Learned estimates of DFT results for materials that may not exist (not simulated directly).

Zr3BeFe7Ni7P9 [P3m1]
functional: ML-r2SCAN meta-GGA
smallest intraband plasma frequency: 0.98 eV

ZrAgPd [P63/mmc]
functional: ML-r2SCAN meta-GGA
smallest intraband plasma frequency: 4.16 eV